Machine-learning estimates (not simulated directly)

an ML model of the study of adsorption in HSE06+D4 (starting from r2SCAN's structures) run on ZnP₂(111̄) in C2/c, #15 finished: ΔE_ads(CO) at the HSE06-D4 level = -0.6 eV
an ML model of the study of adsorption in HSE06 (starting from r2SCAN's structures) run on Ni₄GaCo₄(001) in Immm, #71 finished: ΔE_ads(CO) at the HSE06 level = -1.7 eV
ML-BEEF-vdW, on RPBE's structures run on Ni3Rh2Se8 in C2/m, (111) surface finished: E_ads(S) from BEEF-vdW = 0.1 eV
ML-RPBE run on Rb₂U₂PuS₆(001) in C2/m, #12 finished: RPBE adsorption energy of O = 0.2 eV